Estimated by a model fitted to DFT

| Formula | Space group | Case | Functional | Remark | Result |
|---|---|---|---|---|---|
| diamond-cubic Ge | - | V_Ge-Fe_i complex | ML-HSE06 | - | binding energy of the neutral pair 1.96 eV |
| rutile SnO2 | - | nearest-neighbor pair of Mg replacing a Sn atom and Ca at a Sn site | estimated HSE06 | shallow levels aren't counted | transition level above valence band (+1/0) 0.26 eV |
| HfO2 | Pca21 | one F atom in an interstitial position next to B at a site normally held by Hf | ML-predicted HSE06 | - | association energy for B_Hf(0) + F_i(0) → B_Hf–F_i(0) 1.61 eV |
| 2H-WS2 | P63/mmc | substitutional In on the W sublattice paired with K substituting for W | estimated HSE06 | - | binding energy (positive if they attract) (In_W(-1) + K_W(-1) → In_W–K_W(-2)) 0.53 eV |